Surrogate-model predictions

| Formula | Theory | Remark | Separation work [J/m^2] |
|---|---|---|---|
| tetragonal NiF2(101) covered by hexagonal BaNiO3(10-10) | ML-predicted r2SCAN+rVV10 | - | 0.69 |
| Pnma IrGe(011) on F-43m AlP(100) | ML-predicted r2SCAN+rVV10 | this method failed a lab check: work of separation | 2.16 |